# Approximate values from a learned model for real and hypothetical materials (not first-principles results)

We ran ML-r2SCAN with HSE06's shift on melt-quenched amorphous As6Sb12Se61Si21 (remark: a learned potential made the glass; this method failed a lab check) and found that its estimated optical gap E_opt from Tauc extrapolation is 1.92 eV. We ran ML-r2SCAN with HSE06's shift on melt-quenched amorphous Y2O3-Al2O3-HfO2-TiO2 (25.7 mol% Y2O3, 25 mol% TiO2 and 21.3 mol% Al2O3, balance HfO2) (remark: a learned potential made the glass; this method failed a lab check) and found that its estimated optical gap E_opt from Tauc extrapolation is 4.52 eV. When melt-quenched amorphous TiO2-SnO2-Nb2O5 (33 mol% SnO2 and 13.6 mol% Nb2O5, balance TiO2) is calculated with ML-r2SCAN with HSE06's shift (remark: a learned potential made the glass; this method failed a lab check), the estimated optical gap E_opt from Tauc extrapolation is 3.96 eV. When amorphous Au44Al28Si28 oxide is calculated with ML-r2SCAN with HSE06's shift (remark: a learned potential made the glass; this method failed a lab check), the estimated optical gap E_opt from Tauc extrapolation is 3.74 eV. When melt-quenched amorphous Zr0.77La0.23OxNy (N/(N+O) = 0.35) is calculated with ML-r2SCAN with HSE06's shift (remark: a learned potential made the glass; this method failed a lab check), the estimated optical gap E_opt from Tauc extrapolation is 3.27 eV. We ran ML-r2SCAN with HSE06's shift on melt-quenched amorphous Mg0.67Al0.22Zr0.11OxNy (N/(N+O) = 0.19) (remark: a learned potential made the glass; this method failed a lab check) and found that its estimated optical gap E_opt from Tauc extrapolation is 3.94 eV. We ran ML-r2SCAN with HSE06's shift on melt-quenched amorphous P2O5/Al2O3-doped SiO2 (9.4 mol% P2O5 and 8.2 mol% Al2O3) (remark: a learned potential made the glass; this method failed a lab check) and found that its estimated optical gap E_opt from Tauc extrapolation is 7.46 eV. We ran ML-r2SCAN with HSE06's shift on melt-quenched amorphous As24Se30Si46 (remark: a learned potential made the glass; this method failed a lab check) and found that its estimated optical gap E_opt from Tauc extrapolation is 1.61 eV. We ran ML-r2SCAN with HSE06's shift on melt-quenched amorphous Y0.49Al0.34Si0.17OxNy (N/(N+O) = 0.34) (remark: a learned potential made the glass; this method failed a lab check) and found that its estimated optical gap E_opt from Tauc extrapolation is 4.17 eV. We ran ML-r2SCAN with HSE06's shift on melt-quenched amorphous In2O3/Al2O3-doped ZnO (17.4 mol% In2O3 and 2.4 mol% Al2O3) (remark: a learned potential made the glass; this method failed a lab check) and found that its estimated optical gap E_opt from Tauc extrapolation is 2.06 eV. We ran ML-r2SCAN with HSE06's shift on melt-quenched amorphous Al2O3-SiO2-SrO (38.9 mol% Al2O3 and 9.7 mol% SrO, balance SiO2) (remark: a learned potential made the glass; this method failed a lab check) and found that its estimated optical gap E_opt from Tauc extrapolation is 6.13 eV. We ran ML-r2SCAN with HSE06's shift on melt-quenched amorphous Al0.7Sc0.22La0.08O1.5 (remark: a learned potential made the glass; this method failed a lab check) and found that its estimated optical gap E_opt from Tauc extrapolation is 6.05 eV.